Properties predicted by machine learning for possibly hypothetical materials (not calculations)

Within ML-HSE06 + spin-orbit coupling, the junction between Ge0.3125Si0.6875 and Sn0.0625Ge0.9375, pseudomorphic on Si0.78125Ge0.21875(001) (remark: this method failed a lab check) is found to have an electron barrier from the first layer into the second of 0.2 eV.
Within ML-HSE06 + spin-orbit coupling, In0.1875Al0.0625Ga0.75As/In0.25Al0.75As0.125P0.875 on GaAs(001) (remark: this method failed a lab check) is found to have an electron barrier from the first layer into the second of 0.1 eV.
the junction between ZnTe0.8125S0.1875 and GaSb, pseudomorphic on InAs(110) was studied in ML-HSE06 + spin-orbit coupling (remark: this method failed a lab check), where its electron barrier from the first layer into the second equals -0.1 eV.
the junction between Ga0.6875In0.3125As and Al0.875Ga0.125As0.125P0.875, pseudomorphic on In0.375Ga0.625As(001) was studied in ML-HSE06 + spin-orbit coupling (remark: this method failed a lab check), where its electron barrier from the first layer into the second equals 0.2 eV.
Within ML-HSE06 + spin-orbit coupling, the junction between CdSe0.8125S0.1875 and InAs, pseudomorphic on ZnTe(001) (remark: this method failed a lab check) is found to have an electron barrier from the first layer into the second of -0.3 eV.
Within ML-HSE06 + spin-orbit coupling, GaAs0.25Sb0.75/Cd0.625Mg0.375S0.5Se0.5 on InP(110) (remark: this method failed a lab check) is found to have an electron barrier from the first layer into the second of -0.4 eV.
the junction between Ga0.9375In0.0625As and AlP0.0625As0.9375, pseudomorphic on Ge(110) was studied in ML-HSE06 + spin-orbit coupling (remark: this method failed a lab check), where its electron barrier from the first layer into the second equals 0.1 eV.
In0.25Ga0.75As0.1875Sb0.8125/CdS0.75Te0.25 on InAs(001) was studied in ML-HSE06 + spin-orbit coupling (remark: this method failed a lab check), where its electron barrier from the first layer into the second equals -0.2 eV.
the junction between Cd0.6875Zn0.3125Se and Cd0.0625Mg0.9375S0.4375Se0.5625, pseudomorphic on In0.5Ga0.5As(001) was studied in ML-HSE06 + spin-orbit coupling (remark: this method failed a lab check), where its electron barrier from the first layer into the second equals 1.1 eV.
the junction between Ge0.90625Si0.09375 and Ga0.625Al0.375P, pseudomorphic on InP(110) was studied in ML-HSE06 + spin-orbit coupling (remark: this method failed a lab check), where its electron barrier from the first layer into the second equals 0.3 eV.
the junction between Cd0.625Zn0.375Se and Al0.5625In0.4375Sb, pseudomorphic on InAs(001) was studied in ML-HSE06 + spin-orbit coupling (remark: this method failed a lab check), where its electron barrier from the first layer into the second equals 1.0 eV.
Within ML-HSE06 + spin-orbit coupling, the junction between Al0.25Ga0.75As0.3125P0.6875 and GaP, pseudomorphic on GaAs(001) (remark: this method failed a lab check) is found to have an electron barrier from the first layer into the second of -0.1 eV.
the junction between Zn0.875Cd0.125Se0.1875Te0.8125 and GaSb, pseudomorphic on GaSb(110) was studied in ML-HSE06 + spin-orbit coupling (remark: this method failed a lab check), where its electron barrier from the first layer into the second equals -0.2 eV.
Within ML-HSE06 + spin-orbit coupling, the junction between Ga0.625In0.375As and Ga0.3125In0.6875P, pseudomorphic on InP(001) (remark: this method failed a lab check) is found to have an electron barrier from the first layer into the second of 0.4 eV.
the junction between MgTe0.4375S0.5625 and AlSb0.4375As0.5625, pseudomorphic on GaSb(001) was studied in ML-HSE06 + spin-orbit coupling (remark: this method failed a lab check), where its electron barrier from the first layer into the second equals -0.3 eV.
the junction between InP0.625As0.375 and In0.3125Ga0.6875As0.9375P0.0625, pseudomorphic on InP(001) was studied in ML-HSE06 + spin-orbit coupling (remark: this method failed a lab check), where its electron barrier from the first layer into the second equals -0.1 eV.
the junction between InAs and MgS0.3125Se0.6875, pseudomorphic on AlP(001) was studied in ML-HSE06 + spin-orbit coupling (remark: this method failed a lab check), where its electron barrier from the first layer into the second equals 0.8 eV.
Zn0.4375Cd0.5625Se/In0.4375Ga0.5625P on GaAs(001) was studied in ML-HSE06 + spin-orbit coupling (remark: this method failed a lab check), where its electron barrier from the first layer into the second equals 0.5 eV.
the junction between GaSb and In0.1875Al0.125Ga0.6875As0.8125P0.1875, pseudomorphic on GaAs(001) was studied in ML-HSE06 + spin-orbit coupling (remark: this method failed a lab check), where its electron barrier from the first layer into the second equals -0.1 eV.
Within ML-HSE06 + spin-orbit coupling, Ge/GaAs0.25P0.75 on AlP(110) (remark: this method failed a lab check) is found to have an electron barrier from the first layer into the second of 0.4 eV.
Within ML-HSE06 + spin-orbit coupling, the junction between GaP0.25As0.75 and In0.25Ga0.75As0.4375P0.5625, pseudomorphic on GaAs(001) (remark: this method failed a lab check) is found to have an electron barrier from the first layer into the second of -0.1 eV.
the junction between Ga0.25In0.75As and In0.1875Al0.75Ga0.0625As, pseudomorphic on InP(001) was studied in ML-HSE06 + spin-orbit coupling (remark: this method failed a lab check), where its electron barrier from the first layer into the second equals 0.9 eV.
Within ML-HSE06 + spin-orbit coupling, Si0.125Ge0.875/Ge on Si0.1875Ge0.8125(001) (remark: this method failed a lab check) is found to have an electron barrier from the first layer into the second of 0.0 eV.
Within ML-HSE06 + spin-orbit coupling, In0.9375Al0.0625As/CdS0.4375Se0.5625 on InP(001) (remark: this method failed a lab check) is found to have an electron barrier from the first layer into the second of 0.1 eV.
the junction between AlP0.0625As0.9375 and Hg0.0625Zn0.9375S0.4375Se0.375Te0.1875, pseudomorphic on GaAs(001) was studied in ML-HSE06 + spin-orbit coupling (remark: this method failed a lab check), where its electron barrier from the first layer into the second equals -0.2 eV.
the junction between Ge0.875Si0.125 and GaP0.0625As0.9375, pseudomorphic on GaAs(001) was studied in ML-HSE06 + spin-orbit coupling (remark: this method failed a lab check), where its electron barrier from the first layer into the second equals 0.0 eV.
the junction between Al0.9375In0.0625N and Ga0.4375Al0.5625N, pseudomorphic on AlN(0001) was studied in ML-HSE06 + spin-orbit coupling (remark: this method failed a lab check), where its electron barrier from the first layer into the second equals -0.3 eV.
Within ML-HSE06 + spin-orbit coupling, the junction between CdTe0.3125Se0.6875 and In0.4375Al0.25Ga0.3125As0.1875Sb0.8125, pseudomorphic on GaAs(001) (remark: this method failed a lab check) is found to have an electron barrier from the first layer into the second of 0.5 eV.
the junction between Ga0.875Al0.125Sb and AlSb, pseudomorphic on GaSb(001) was studied in ML-HSE06 + spin-orbit coupling (remark: this method failed a lab check), where its electron barrier from the first layer into the second equals 0.4 eV.
the junction between Ga0.875Al0.125N and Ga0.75In0.25N, pseudomorphic on In0.375Ga0.625N(0001) was studied in ML-HSE06 + spin-orbit coupling (remark: this method failed a lab check), where its electron barrier from the first layer into the second equals -0.6 eV.
Within ML-HSE06 + spin-orbit coupling, Ge/In0.3125Al0.6875P on In0.3125Al0.6875As(001) (remark: this method failed a lab check) is found to have an electron barrier from the first layer into the second of 0.2 eV.
Within ML-HSE06 + spin-orbit coupling, the junction between InP0.8125As0.1875 and AlSb, pseudomorphic on In0.6875Al0.3125As(001) (remark: this method failed a lab check) is found to have an electron barrier from the first layer into the second of 0.8 eV.